compound, functional, remark, n-type SBH [eV]
monolayer PdSe2/Ni(111), ML-r²SCAN+rVV10 with HSE06 band edges, this method failed a lab check, 1.0
monolayer h-BN/Sn(101), ML-r²SCAN+rVV10 with HSE06 band edges, this method failed a lab check, 2.8
monolayer MoSi2N4/ZrN(100), ML-r²SCAN+rVV10 with HSE06 band edges, this method failed a lab check, -0.1
monolayer α-In2Se3 (octahedral In down)/Au(110), ML-r²SCAN+rVV10 with HSE06 band edges, this method failed a lab check, -0.5
monolayer InSe/Pt3Sn(111), ML-r²SCAN+rVV10 with HSE06 band edges, this method failed a lab check, 0.6
monolayer BiOI/Ti3C2Cl2, ML-r²SCAN+rVV10 with HSE06 band edges, this method failed a lab check, -0.1
monolayer SnS2/TaSe2, ML-r²SCAN+rVV10 with HSE06 band edges, this method failed a lab check, 0.7
monolayer PdSe2/Ga(010), ML-r²SCAN+rVV10 with HSE06 band edges, this method failed a lab check, 0.9
monolayer SnS2 on Rh(110), ML-r²SCAN+rVV10 with HSE06 band edges, this method failed a lab check, 0.6
monolayer PtTe2/Ti(10-11), ML-r²SCAN+rVV10 with HSE06 band edges, this method failed a lab check, 1.2
monolayer α-In2Se3 (octahedral In down)/RuO2(110), ML-r²SCAN+rVV10 with HSE06 band edges, this method failed a lab check, 0.1
monolayer WSe2/TiC(100), ML-r²SCAN+rVV10 with HSE06 band edges, this method failed a lab check, 1.0